Neural-network predictions for known or invented materials.

Crystal & Space group & Case & Method & Remark & Result \\
\hline
monoclinic SrCaN$_{2}$ & C2/m & - & ML-HSE06 with spin-orbit coupling where it matters, over all directions & - & electron effective mass 0.86 m_e \\
triclinic CuGaAlF$_{7}$ & P$\bar{1}$ & - & ML-r2SCAN & - & shear modulus μ 27.4 GPa \\
monoclinic Rb$_{2}$Pb$_{3}$I$_{8}$ & C2/m & (001)-oriented surface & ML-r2SCAN+rVV10 & - & γ$_{surf}$ 0.16 J/m² \\
Ba8BiCr7F40 & P1 & - & ML-r2SCAN+U & - & estimated energy gap 3.75 eV \\
monoclinic In$_{3}$Zn$_{2}$Ga$_{4}$ & C2/m & - & ML-r2SCAN & - & ΔH$_{f}$ 0.08 eV/atom \\
trigonal HfTh$_{2}$N$_{3}$ & P$\bar{3}$m1 & (01$\bar{1}$3)-oriented surface & an ML model of the study of adsorption in HSE06 (starting from r2SCAN's structures) & - & ΔE_H* (HSE06) -0.96 eV \\
orthorhombic ThC & Cmcm & (111)-oriented surface & ML-r2SCAN & - & electron work function 2.67 eV \\
GaN channel with an a-Nb$_{0.8}$Mg$_{0.2}$O$_{2.2}$ dielectric & - & - & ML-r2SCAN with hybrid band edges & a learned potential made the glass; this method failed a lab check & conduction band offset (CBO, barrier for electrons) 0.96 eV \\
trigonal ErZnCoNi$_{2}$Ge$_{5}$ & P3m1 & (11$\bar{2}$0)-oriented surface & ML-RPBE & - & E$_{ads}$(S) from RPBE -1.44 eV \\
La2NiOsO6 & R-3 & - & ML-r2SCAN+U & - & effective mass (holes) 3.9 m_e \\
monoclinic Ba$_{3}$Y$_{4}$Ni$_{3}$N$_{8}$ & C2/m & - & ML-r2SCAN+rVV10 & - & compression modulus 110 GPa \\
Ca₃AuN (calcium gold nitride) & Pm3̄m & (110) surface plane & ML-r2SCAN & - & electron work function 2.57 eV \\
orthorhombic MgCu & Cmme & - & ML-r2SCAN & - & estimated energy gap 0.00 eV \\
cubic SrAg$_{2}$Te$_{2}$ & F$\bar{4}$3m & - & ML-r2SCAN+rVV10 & without LO-TO splitting & top zone-centre optical mode 134 cm^-1 \\
orthorhombic MgSiN$_{2}$ (100) on CuAu-I-type MnPt (110) & - & - & ML-r2SCAN+rVV10 & this method failed a lab check & ideal work of separation 2.43 J/m² \\
orthorhombic Sr$_{3}$GeO (100) covered by tetragonal TiAlN$_{2}$ (001) [rock salt (100)] & - & - & ML-r2SCAN+rVV10 with HSE06 band edges & this method failed a lab check & n-SBH 0.58 eV \\
Ti3Ga2 & P4/mbm & Ga and Ti on each other's sites, charge: 0 & ML-r2SCAN & - & formation energy of a pair of neighbouring anti-site defects 2.21 eV \\
orthorhombic Ba$_{2}$CuNi$_{3}$ & Pmm2 & - & ML-r2SCAN & - & shear modulus μ 19.9 GPa \\
cubic BaSe (100) on L12-ordered CuAu$_{3}$ (110) & - & - & ML-r2SCAN+rVV10 & this method failed a lab check & ideal work of separation 1.20 J/m² \\
Ga2S3 & Cc & Ga on S's site & ML-r2SCAN with HSE06 band edges & further charges may be stable & (+/0) thermodynamic transition level above the valence band edge 1.69 eV \\
Pb (110) contact to ML SnSe$_{2}$ & - & - & ML-r2SCAN+rVV10 & - & ideal work of separation (unrelaxed) 0.70 J/m² \\
Fm-3m Rb2PtCl6(110) on Fd-3m C(100) & - & - & ML-r2SCAN+rVV10 with HSE06 band edges & - & valence band offset E$_{v}$(Rb$_{2}$PtCl$_{6}$) − E$_{v}$(C) -0.69 eV \\
hexagonal Hf & P6$_{3}$/mmc & isolated Fe impurity & ML-r2SCAN & - & impurity solution energy relative to its pure element 1.12 eV \\
GaAs$_{0.375}$P$_{0.625}$/AlP heterojunction grown on GaAs(001) & - & - & ML-HSE06 with spin–orbit coupling & this method failed a lab check & conduction band offset E$_{c}$(AlP) − E$_{c}$(GaAs$_{0.375}$P$_{0.625}$) -0.54 eV \\
monoclinic CaCrGe$_{3}$ & Cm & - & ML-r2SCAN & - & average linear thermal expansivity at room temperature 16.8 ppm/K \\
Sr2CaRuO6 & P31m & - & ML-r2SCAN & - & estimated energy gap 0.00 eV \\
monoclinic Ca$_{3}$Bi$_{2}$Ir$_{3}$O$_{14}$ & C2/m & - & ML-HSE06 & - & estimated energy gap 0.04 eV \\
double perovskite La$_{2}$MgPtO$_{6}$ & - & La-site Sr, in the growth that favours it most & ML-r2SCAN with HSE06 band edges & further charges may be stable & formation energy for E$_{F}$ in the middle of the band gap -0.53 eV \\
CeFeW3O12 & P-1 & - & ML-HSE06 & - & estimated energy gap 2.05 eV \\
triclinic CoCu$_{3}$Bi$_{3}$O$_{8}$ & P$\bar{1}$ & - & ML-r2SCAN+U & - & estimated energy gap 1.26 eV \\
zircon-type HfSiO$_{4}$ (110) on top of tetragonal Ga$_{2}$AsP (100) [zincblende (110)], lattice match 3 & - & - & ML-r2SCAN+rVV10 with HSE06 band edges & - & valence band offset E$_{v}$(HfSiO$_{4}$) − E$_{v}$(Ga$_{2}$AsP) -4.22 eV \\
trigonal Be$_{2}$B$_{3}$N$_{7}$ & P31m & - & ML-r2SCAN & without LO-TO splitting & top zone-centre optical mode 1587 cm^-1 \\